Surrogate-model predictions

{"formula": "scandium antimonide (100) on top of boron oxide (01-11)", "xc": "surrogate r2SCAN+rVV10", "remark": "this method failed a lab check: work of separation", "separation work [J/m²]": 0.34}
{"formula": "Mo3Ga(111) on top of cubic hafnium oxide (111)", "xc": "surrogate r2SCAN+rVV10", "remark": "this method failed a lab check: work of separation", "separation work [J/m²]": 1.89}
{"formula": "lithium sulfide (110) on top of lanthanum copper oxyselenide (100)", "xc": "surrogate r2SCAN+rVV10", "separation work [J/m²]": 0.64}
{"formula": "Cu2ZnGeTe4(001) on top of bismuth indate (110)", "xc": "surrogate r2SCAN+rVV10", "separation work [J/m²]": 0.97}
{"formula": "P63/mmc Zr(0001) on P4/mmm CuAu(101)", "xc": "surrogate r2SCAN+rVV10", "separation work [J/m²]": 3.68}
{"formula": "palladium(111) on top of CaMg2Bi2(0001)", "xc": "surrogate r2SCAN+rVV10", "remark": "this method failed a lab check: work of separation", "separation work [J/m²]": 2.22}
{"formula": "divanadium carbide (110) on top of indium niobate (110)", "xc": "surrogate r2SCAN+rVV10", "remark": "this method failed a lab check: work of separation", "separation work [J/m²]": 3.65}
{"formula": "aluminum fluoride (0001) on top of Sr4P2O(101)", "xc": "surrogate r2SCAN+rVV10", "separation work [J/m²]": 1.87}
{"formula": "P21/c Pt5Se4(001) on Fm-3m Li2S(110)", "xc": "surrogate r2SCAN+rVV10", "remark": "this method failed a lab check: work of separation", "separation work [J/m²]": 0.65}
{"formula": "LaMg2(111) on top of zirconium(10-10)", "xc": "surrogate r2SCAN+rVV10", "separation work [J/m²]": 2.5}
{"formula": "Pt3Si(110) on top of BaAg5(10-10)", "xc": "surrogate r2SCAN+rVV10", "separation work [J/m²]": 2.38}
{"formula": "Pm(0001) on top of BaPd(111)", "xc": "surrogate r2SCAN+rVV10", "separation work [J/m²]": 1.76}